Estimated by a model fitted to DFT

hexagonal VB2(10-12) covered by tetragonal NbPd3(101) by ML-predicted r2SCAN+rVV10 → work of separation 4.53 J/m²
R-3c InF3(01-12) on Pca21 HfO2(210) by ML-predicted r2SCAN+rVV10 → work of separation 1.52 J/m²
Cmcm HfSi2(010) on P4/mmm TiAlN2(001) [rock salt (100)] by ML-predicted r2SCAN+rVV10 → work of separation 2.49 J/m²
bcc Cr(111) covered by trigonal Ta2C(0001) by ML-predicted r2SCAN+rVV10 → work of separation 3.93 J/m²
hexagonal Co(10-11) covered by cubic LuPd(110) by ML-predicted r2SCAN+rVV10 → work of separation 3.14 J/m²
orthorhombic MgSiN2(010) covered by monoclinic La2SiO5(100) by ML-predicted r2SCAN+rVV10 → work of separation 1.45 J/m²
Pm-3m HoRh(110) on F-43m LiZnN(110) by ML-predicted r2SCAN+rVV10 (remark: this method failed a lab check: work of separation) → work of separation 2.85 J/m²
L-Mg2NF(101) covered by tetragonal Cu2S(100) by ML-predicted r2SCAN+rVV10 → work of separation 0.88 J/m²
Cmcm V2B3(111) on Pm-3m CoGa(110) by ML-predicted r2SCAN+rVV10 → work of separation 3.33 J/m²
cubic SrHg(100) covered by face-centered cubic Al(110) by ML-predicted r2SCAN+rVV10 → work of separation 1.74 J/m²
P63/mmc Zr2InN(0001) on P63/mmc Os(10-11) by ML-predicted r2SCAN+rVV10 → work of separation 5.7 J/m²
Pm-3m HfIr3(100) on I-42d ZnGeAs2(100) by ML-predicted r2SCAN+rVV10 (remark: this method failed a lab check: work of separation) → work of separation 3.48 J/m²